Estimates, from a fitted model

Table. ML-estimated Debye temperature Θ_D [K].
K₂Y₆In₃Au₃, 200
Nb₀.₈Zr₀.₂ (space group Im3̄m), 240
Hf₂.₅₇Ni₂Sn₀.₄₃, 290
LaNiSi₃, 440
Co₄S₃, 440
SiNb, 530
NbTa₂Pt, 270
Pb2Os2O7, 320
Ba₂Cu₂Co(SeO)₂, 230
Au₀.₅₇Pd₀.₄₃Te₂, 180
LuSnPt, 240
Ca7Pd3, 230
Zr₅TiAlSn₃Rh₃, 310
Si₆Ag₃Ge₅, 330
Re₇Ti₂.₈Cr₀.₂, 320
TaSe₁.₂₈S₀.₇₂, 200
LaPt₄Sn₁₂, 190
LuSiPt, 270
BaAg2SnTe4, 140
BSeBr, 150
ZrTaNb, 190
K₂V₄CoO₁₂, 350
Ba₂ErIrO₆, 390
Yb2PrCu, 140
Sn₀.₉Bi₁.₁Pd, 180
Mn₁₂As₅, 310
TiSi₀.₀₉₆₄C₀.₈₆₇₆, 880
BaHo₄, 140
Re₀.₄₉W₀.₅₁B₂, 670
HfZrScNbV, 220
Ir₀.₉₁Se₁.₉₅Te₀.₀₅, 240
LaO₁₃, 240